{"formula": "ZrHf₇O₁₆", "sg": "P1", "case": "oxygen-site nitrogen", "xc": "ML-HSE06", "remark": "further charges may be stable", "transition level above valence band (+1/0) [eV]": 1.5}
{"formula": "amorphous Sr68Si18Mo8Ge6 oxide", "xc": "ML-r2SCAN+rVV10", "remark": "a learned potential made the glass", "Young's modulus [GPa]": 58}
{"formula": "Ga(010) on top of SnO2-terminated BaSnO₃(001)", "xc": "ML-r2SCAN+rVV10", "remark": "this method failed a lab check", "work of separation [J/m²]": 1.5}
{"formula": "Al₂SrLi", "sg": "Cmcm", "case": "(130) surface plane", "xc": "ML-PBEsol", "surface energy [J/m²]": 0.7}
{"formula": "MgTe₂", "sg": "Pnnm", "case": "magnesium-site iron", "xc": "ML-HSE06", "remark": "further charges may be stable", "transition level above valence band (+1/0) [eV]": 0.0}
{"formula": "Na4GaAg8Bi3Cl24", "sg": "Fm-3m", "xc": "ML-r2SCAN+rVV10", "bulk modulus [GPa]": 36}
{"formula": "MnPd₃", "sg": "Immm", "xc": "ML-r²SCAN", "formation energy [eV per atom]": -0.4}
{"formula": "R-3c LaAlO3(01-12) on I-4 ZnAl2Se4(100)", "xc": "ML-r2SCAN+rVV10 with HSE06 band edges", "valence offset (film less substrate) [eV]": 0.1}